These calculated values have been blurred a little, so none is exact

anatase TiO2, yttrium-vacancy pair (Y_Ti–V_O)
functional: approximate hybrid DFT (HSE06)
remark: Y_Ti–v_O(+1) is lower with its parts further apart
transition level ε(2+/+) measured from the VBM: 0.51 eV

tetragonal ZrO2, chlorine hopping between interstitial positions, singly positive
functional: approximate DFT (r2SCAN)
remark: r2SCAN's barrier changed by -1.27 eV from the smaller supercell to the larger, so it may not be converged in the cell's size; With this defect the whole of the smaller supercell can distort from the tetragonal structure, and fall in r2SCAN by 1.2 eV
migration barrier in the (0 0 1) plane: 0.87 eV